Surrogate-model predictions

Compound & Functional & Remark & Result \\
\hline
AgMg(110) bonded to MgAl$_2$O$_4$(001) & estimated r²SCAN+rVV10 & this method failed a lab check: a work of adhesion's change between two substrates & interfacial cleavage energy 0.53 J/m² \\
film of SnSe(010) [Cmcm] on PbSe(100) & estimated r²SCAN+rVV10 & - & work of separation (WoS) 0.44 J/m² \\
film of Bi(0001) on InF$_3$(01$\bar{1}$2) & estimated r²SCAN+rVV10 & this method failed a lab check: work of separation & work of separation (WoS) 0.46 J/m² \\
R-3m SmSI(0001) on Fm-3m PbSe(111) & estimated r²SCAN+rVV10 & - & work of separation (WoS) 0.26 J/m² \\
Im-3m Cs(110) on P4/mbm Hf3Ge2(110) & estimated r²SCAN+rVV10 & - & work of separation (WoS) 0.91 J/m² \\
film of V$_8$N(110) on AgGaSe$_2$(101) & estimated r²SCAN+rVV10 & this method failed a lab check: work of separation & work of separation (WoS) 2.99 J/m² \\
C2221 Y3TaO7(010) on Pbca HfO2(010) & estimated r²SCAN+rVV10 & - & work of separation (WoS) 2.05 J/m² \\
film of In(001) on BiOF(001) & estimated r²SCAN+rVV10 & this method failed a lab check: work of separation & work of separation (WoS) 0.35 J/m² \\
film of Bi(01$\bar{1}$2) on BaCu$_2$S$_2$(001) & estimated r²SCAN+rVV10 & this method failed a lab check: work of separation & work of separation (WoS) 0.84 J/m² \\
film of TbTe(100) on CaBr$_2$(010) & estimated r²SCAN+rVV10 & this method failed a lab check: work of separation & work of separation (WoS) 0.43 J/m² \\
Pm-3m Ti3InN(110) on C2/m TiO(201) & estimated r²SCAN+rVV10 & - & work of separation (WoS) 3.1 J/m² \\
film of Zr$_2$Ni(110) on Ra(110) & estimated r²SCAN+rVV10 & - & work of separation (WoS) 1.39 J/m² \\
film of Co$_2$Si(100) on fcc Co(110) & estimated r²SCAN+rVV10 & - & work of separation (WoS) 5.01 J/m² \\
P42/mnm RuO2(101) on Pm-3m ZrRu(110) & estimated r²SCAN+rVV10 & - & work of separation (WoS) 4.2 J/m² \\
film of hexagonal NbN(10$\bar{1}$0) on CuGaTe$_2$(110) & estimated r²SCAN+rVV10 & this method failed a lab check: work of separation & work of separation (WoS) 0.47 J/m² \\
Fd-3m LiZn(111) on P-3m1 Co2AlSi2(01-11) & estimated r²SCAN+rVV10 & - & work of separation (WoS) 1.92 J/m² \\
film of CoGa$_3$(111) on SnS(100) & estimated r²SCAN+rVV10 & this method failed a lab check: work of separation & work of separation (WoS) 0.79 J/m² \\
I-42d AgGaSe2(101) on P213 FeSi(110) & estimated r²SCAN+rVV10 & - & work of separation (WoS) 1.61 J/m² \\
P42/mnm GeO2(101) on Pnma MgB4(001) & estimated r²SCAN+rVV10 & - & work of separation (WoS) 3.6 J/m² \\
film of Zr$_2$Si(001) on PbBr$_2$(100) & estimated r²SCAN+rVV10 & this method failed a lab check: work of separation & work of separation (WoS) 2.11 J/m² \\
film of MnIr(110) on rhombohedral Al$_2$O$_3$(11$\bar{2}$3) & estimated r²SCAN+rVV10 & this method failed a lab check: work of separation & work of separation (WoS) 2.14 J/m² \\
film of Sn(110) on Sb$_2$AsS$_2$(20$\bar{1}$) & estimated r²SCAN+rVV10 & this method failed a lab check: work of separation & work of separation (WoS) 0.5 J/m² \\
Ga(010) bonded to SnO$_2$(100) & estimated r²SCAN+rVV10 & this method failed a lab check: a work of adhesion's change between two substrates & interfacial cleavage energy 1.69 J/m² \\
Imma BaAg2(011) on I4/mcm CuAl2(101) & estimated r²SCAN+rVV10 & - & work of separation (WoS) 1.58 J/m² \\
film of KI(100) on Ga$_2$AsP(001) [zincblende (100)] & estimated r²SCAN+rVV10 & - & work of separation (WoS) 0.28 J/m² \\
I4/mmm Ba2HfS4(001) on P-3m1 MgBr2(0001) & estimated r²SCAN+rVV10 & - & work of separation (WoS) 0.26 J/m² \\
film of CoGe(001) on Er(10$\bar{1}$0) & estimated r²SCAN+rVV10 & - & work of separation (WoS) 4.06 J/m² \\
film of HoTl(100) on hexagonal NbN(10$\bar{1}$0) & estimated r²SCAN+rVV10 & - & work of separation (WoS) 3.23 J/m² \\
Fm-3m Ag(111) on Cmcm NiB(111) & estimated r²SCAN+rVV10 & - & work of separation (WoS) 2.34 J/m² \\
film of Dy(10$\bar{1}$0) on Ni$_2$Si(101) & estimated r²SCAN+rVV10 & - & work of separation (WoS) 3.63 J/m² \\
film of CaWO$_4$(112) on TeO$_2$(110) & estimated r²SCAN+rVV10 & - & work of separation (WoS) 0.75 J/m² \\
film of Y$_5$Si$_3$(0001) on Pt(111) & estimated r²SCAN+rVV10 & - & work of separation (WoS) 3.95 J/m² \\